ML-DFT-r2SCAN predicts that a (1 0 3)-oriented surface of CsLiUF8 in I-4, No. 82 has a surface energy γ of 0.16 J/m².
ML-DFT-r2SCAN predicts that a (0 0 1)-oriented surface of ScIrAg in Pnma, No. 62 has a surface energy γ of 1.22 J/m².
ML-DFT-r2SCAN gives a (0 0 1)-oriented surface of ZrCu2Ge2 in I4/mmm, No. 139 a surface energy γ of 1.18 J/m².
ML-DFT-r2SCAN predicts that a (10-10)-oriented surface of BaTaNbO6 in P6_3, No. 173 has a surface energy γ of 0.82 J/m².
ML-DFT-r2SCAN gives a (1 0 -1)-oriented surface of Pr2CoC in Immm, No. 71 a surface energy γ of 0.96 J/m².
ML-r2SCAN+rVV10 predicts that a (3 1 0)-oriented surface of Ba4AuTe3 in Pm-3m, No. 221 has a surface energy γ of 0.46 J/m².
ML-DFT-r2SCAN predicts that a (0 1 0)-oriented surface of La2WO6 in C2/c, No. 15 has a surface energy γ of 0.78 J/m².
ML-r2SCAN+rVV10 predicts that a (1 0 -1)-oriented surface of C4Se4S3 in P2_1/m, No. 11 has a surface energy γ of 0.16 J/m².
ML-DFT-r2SCAN gives a (1 1 1)-oriented surface of Ta3CrAl2C in Fd-3m, No. 227 a surface energy γ of 2.57 J/m².
ML-DFT-r2SCAN predicts that a (1 1 0)-oriented surface of Ce2FeGaC in P4/mmm, No. 123 has a surface energy γ of 1.26 J/m².
ML-r2SCAN+rVV10 gives a (0 0 1)-oriented surface of Cs2WS4 in Pnma, No. 62 a surface energy γ of 0.21 J/m².
ML-DFT-r2SCAN gives a (10-11)-oriented surface of Mn2CoAu in R-3m, No. 166 a surface energy γ of 1.64 J/m².